Estimated by a model fitted to DFT

monoclinic HfO2, substitutional Se on the O sublattice paired with interstitial C by surrogate HSE06 → binding energy (positive if they attract) (between neutral defects) 0.83 eV
HfZrO4 in Pc, Cd on Hf's site next to Re on Zr's site, an ordered alloy by ML-estimated HSE06 → binding energy associated with Cd_Hf(-2) + Re_Zr(+1) → Cd_Hf–Re_Zr(-1) 0.51 eV
beta-Ga2O3 in C2/m, Mo on Ga's site next to Se on O's site by ML-HSE06 → energy gain upon Mo_Ga(+1) + Se_O(0) → Mo_Ga–Se_O(+1) 0.1 eV
monoclinic ZrO2, Al on Zr's site next to As on Zr's site by estimated HSE06 → complex binding energy for total charge +1 0.47 eV
zinc-blende GaAs in F-43m, K at a site normally held by Ga as a nearest neighbour of substitutional Mg on the Ga site by surrogate HSE06 → binding energy (positive if they attract) (K_Ga(0) + Mg_Ga(-1) → K_Ga–Mg_Ga(-1)) 0.23 eV
diamond cubic Si in Fd-3m, Pd_Si-Pt_Si complex by estimated HSE06 → binding energy of the neutral pair 1.22 eV
wurtzite GaN in P63mc, lanthanum replacing a gallium atom paired with an O_i interstitial by estimated HSE06 → association energy for La_Ga(0) + O_i(0) → La_Ga–O_i(0) 0.48 eV